{"compound": "Fm-3m YP(100) on P21/c La2SiO5(100)", "method": "ML-r²SCAN+rVV10 with HSE06 band edges", "remark": "this method failed a lab check", "Schottky barrier to the conduction band [eV]": 2.49}
{"compound": "Hf3Si8Mo2N10O5", "space_group": "P4/nmm", "system": "(001) surface", "method": "ML-r2SCAN meta-GGA", "ΔE_ads(NH3) at the r²SCAN level [eV]": -1.02}
{"compound": "GaSb/In0.1875Al0.8125As grown on CdTe(001)", "method": "ML-HSE06 + spin-orbit coupling", "remark": "this method failed a lab check", "VBO (first layer − the second layer) [eV]": 0.62}
{"compound": "β-Al0.5Ga1.5O3/β-Al1.25Ga0.75O3 on β-Al0.25In0.5Ga1.25O3(001)", "method": "an ML model of a dielectric-dependent hybrid + spin-orbit coupling", "remark": "this method failed a lab check", "CBO (second layer − the first layer) [eV]": 0.67}
{"compound": "a-Si0.53Al0.19Y0.18Zr0.1O1.21N0.4", "method": "ML-r²SCAN+rVV10", "remark": "a learned potential made the glass", "density [g cm⁻³]": 3.55}
{"compound": "SrZnAsF", "space_group": "P4/nmm", "system": "lanthanum substitutional on strontium (La_Sr)", "method": "ML-HSE06 hybrid DFT", "remark": "further charges may be stable", "trap level E_t − E_v (+/0) [eV]": 1.43}
{"compound": "KCaPO4", "space_group": "Pnma", "method": "ML-HSE06 hybrid DFT", "high-frequency dielectric constant ε_∞": 2.51}
{"compound": "Ta3MnMoC5", "space_group": "P31m", "method": "ML-r2SCAN meta-GGA", "estimated band-gap energy [eV]": 0.00}
{"compound": "CaSb2HfO6", "space_group": "R3", "system": "Zn on Hf's site", "method": "ML-r²SCAN with HSE06 band edges", "remark": "further charges may be stable", "trap level E_t − E_v (0/−) [eV]": 1.01}
{"compound": "FrBaNbS4", "space_group": "P2_1/m", "method": "ML-r²SCAN+rVV10", "remark": "without LO-TO splitting", "highest-frequency Γ mode without LO–TO splitting [cm^-1]": 458}
{"compound": "La (111) coating on V-terminated V2AlC (0001)", "method": "ML-r²SCAN+rVV10", "remark": "this method failed a lab check", "work of separation [J/m2]": 3.00}
{"compound": "Fd-3m LaRh2 (111)/P4_2/mnm MnO2 (110) contact", "method": "ML-r²SCAN+rVV10 with HSE06 band edges", "remark": "this method failed a lab check", "Schottky barrier to the conduction band [eV]": 0.20}